Rough figures, taken from calculations and perturbed at random.

Checked the approximate HSE06 binding energy (positive if they attract) (between neutral defects) for Cl on C's site next to P on Si's site in 4H-SiC (P63mc) and got about 2.22 eV.
Approximate HSE06 puts the binding energy (positive if they attract) (between neutral defects) for an Au_Si-Hᵢ pair in diamond cubic Si at 1.83 eV.
Going by approximate HSE06, the binding energy (positive if they attract) (between neutral defects) for a S_O-W_Hf pair in m-HfO₂ (remark: a level of S_O–W_Hf may be missing) should be about 0.59 eV.
We report the approximate HSE06 binding energy (positive if they attract) (between neutral defects) for Hf on Y's site next to Zr on Y's site in cubic Y2O3 (Ia-3) as 0.28 eV.
[approximate HSE06] The binding energy (positive if they attract) (between neutral defects) for a Cu_Zn-Li_Zn pair in wurtzite ZnO (P6₃mc) (remark: a level of Li_Zn(0) may be missing; Li_Zn probably holds its hole too weakly here) is about 0.77 eV.
The approximate HSE06 functional places the binding energy (positive if they attract) (between neutral defects) for a Zr_Ga-V_Ga pair in β-Ga₂O₃ (C2/m) (remark: Zr_Ga–v_Ga can rearrange into a lower defect; v_Ga can rearrange into a lower defect) at about 3.04 eV.
For reference, the approximate HSE06 binding energy (positive if they attract) (between neutral defects) for a B_Mg-B_Mg pair in rock-salt MgO is 4.80 eV.
Note that the approximate HSE06 binding energy (positive if they attract) (between neutral defects) for a B_Al-Li_Al pair in w-AlN is about 0.91 eV.
The entry for a Ca_Ga-Si_Ga pair in β-Ga₂O₃ records the approximate HSE06 binding energy (positive if they attract) (between neutral defects) as about 3.68 eV.
With exchange and correlation described by approximate HSE06, the binding energy (positive if they attract) (between neutral defects) for an Al_Hf-Cuᵢ pair in monoclinic HfO₂ is about 5.25 eV.
The binding energy (positive if they attract) (between neutral defects) for a F_O-Mo_In pair in bixbyite In₂O₃, according to approximate HSE06, is about -0.3 eV.
If you need the binding energy (positive if they attract) (between neutral defects) for O on N's site next to interstitial O in beta-Si3N4 (P63/m) (remark: the host may rearrange around O_N(0)), approximate HSE06 gives about 4.1 eV.
The table lists the approximate HSE06 binding energy (positive if they attract) (between neutral defects) for a Ge_C-V_C pair in diamond (C) as 5.9 eV.
For a system consisting of Hf on In's site next to interstitial F in InGaZnO4 (P2/m, an ordered alloy) (remark: Hf_In–F_i can rearrange into a lower defect; F_i can rearrange into a lower defect), the approximate HSE06 binding energy (positive if they attract) (between neutral defects) is about 2.61 eV.
